Formula & Space group & Case & Method & Remark & Transition level above valence band (0/-1) [eV] \\
\hline
orthorhombic HgNa$_2$S$_2$ & Pbca & S on the Na site & ML-DFT-HSE06 & further charges may be stable & 1.41 \\
rhombohedral CsF$_6$H$_3$Pb & R$\bar{3}$ & missing F atom & ML-DD-RSH-CAM & further charges may be stable & 7.21 \\
rhombohedral Se$_2$W & R3m & W-site Nb & ML-DFT-HSE06 & further charges may be stable & 0.08 \\
rhombohedral F$_6$PdY & R$\bar{3}$ & missing F atom & ML-r2SCAN with HSE06 band edges & further charges may be stable & 3.05 \\
tetragonal CsGaPo$_2$ & I4/mcm & Po on the Ga site & ML-DD-RSH-CAM & further charges may be stable & 1.09 \\
monoclinic B$_3$HoLi$_6$O$_9$ & P2$_1$/c & O-site Te & ML-r2SCAN with HSE06 band edges & further charges may be stable; 4f levels left out & 5.54 \\
monoclinic Cu$_2$Se$_3$Si & Cc & Si-site Nb & ML-r2SCAN with HSE06 band edges & further charges may be stable & 1.06 \\
monoclinic Al$_2$K$_3$P$_3$ & P2$_1$/m & Al self-interstitial & ML-DFT-HSE06 & further charges may be stable & 1.95 \\